Surrogate-model predictions

With ML-r²SCAN+rVV10, we obtain for a film of Al(100) (Fm-3m) on AgBr(100) (Fm-3m) (remark: this method failed a lab check: work of separation) a work of separation of 1.1 J/m².